Neither calculated nor measured, every value below is a machine-learned model's estimate of what the named method would find. Some random noise has been added.

At the ML-estimated r2SCAN meta-GGA level, the interfacial segregation energy for the Sc interstitial at the buried interface of Ti-covered SiGe (100) (remark: an idealized interface) is -2.3 eV.
The value we adopt for the ML-estimated r2SCAN meta-GGA segregation energy of the Ni interstitial at an interface site in the Mo3Ge/Ge (110) stack (remark: an idealized interface) is -1.7 eV.
For an interface between La2O3 and Si (100) containing the Pt interstitial (remark: an idealized interface; a learned potential made the glass), we find the ML-estimated r2SCAN meta-GGA best-site segregation energy to be -0.34 eV.
The segregation energy (final minus initial energy as the dopant leaves the semiconductor interior for the best interface site) obtained with ML-estimated r2SCAN meta-GGA for the ErS/SiGe (110) heterointerface hosting a substitutional Sb atom (remark: an idealized interface) is -1.7 eV.
Note that the ML-estimated r2SCAN meta-GGA interfacial segregation energy (energy at the preferred interface site, taking the semiconductor interior as zero) for Sb on the Si sublattice at the interface of Ca (fcc) on Si (111) (remark: an idealized interface) is -1.01 eV.
According to ML-estimated r2SCAN meta-GGA, the interfacial dopant segregation energy for GdSi on Ge (110) with substitutional Bi on the Ge site at the interface (remark: an idealized interface) equals -1.8 eV.
Note on a single Hf interstitial located at the Si (110)/NiB boundary (remark: an idealized interface): interface segregation energy (referenced to the dopant inside the semiconductor, negative if the best interface site attracts it) with ML-estimated r2SCAN meta-GGA is about -3.1 eV.
For NiSi2 on Ge (111) with the S_i defect at the interface (remark: an idealized interface), the segregation energy (best interface site versus semiconductor bulk, negative values favour pile-up) at the ML-estimated r2SCAN meta-GGA level of theory is -0.4 eV.
For reference, the ML-estimated r2SCAN meta-GGA segregation energy (minimum dopant energy over interface sites minus its energy within the semiconductor) for the Ga2O3/Si (100) interface with an interstitial Ru atom (remark: an idealized interface; a learned potential made the glass) is -0.1 eV.
With ML-estimated r2SCAN meta-GGA, the interface segregation energy (referenced to the dopant inside the semiconductor, negative if the best interface site attracts it) for a single Sb atom replacing Si at the SiGe (110) face beneath a layer of ScGa (remark: an idealized interface) is -1.2 eV.
For a system consisting of an interface between ScNi2Ga and Si (110) containing Ga occupying one Si site (remark: an idealized interface), the ML-estimated r2SCAN meta-GGA interfacial segregation energy is -1.2 eV.
The minimum segregation energy (interface minus semiconductor interior, at the most favourable site) for an interstitial Pt atom located at the SiGe (110)/Pt (fcc) boundary (remark: an idealized interface), according to ML-estimated r2SCAN meta-GGA, is -2.76 eV.
The ML-estimated r2SCAN meta-GGA data give the best-site segregation energy for the Zr_i defect at the Si (100) face beneath a layer of GdSi2 (remark: an idealized interface) as -3.05 eV.
ML-estimated r2SCAN meta-GGA predicts the dopant segregation energy (best interface site relative to the semiconductor interior, negative if the interface is preferred) for Sc5Sn3 on Si (100) with the Zn-on-Si substitution at the interface (remark: an idealized interface) to be -2.2 eV.
For the B_Si substitutional defect at the buried interface of TiCr2 (relaxed from COD 1525361)-covered Si (111) (remark: an idealized interface), we find the ML-estimated r2SCAN meta-GGA energy of segregation (dopant at the optimal interface site minus dopant in the semiconductor) to be -0.3 eV.
For Be on a host lattice site in the interfacial region of YPd3 (relaxed from COD 1522384)/Si (100) (remark: an idealized interface), we find the ML-estimated r2SCAN meta-GGA interfacial dopant segregation energy to be about -1.57 eV.
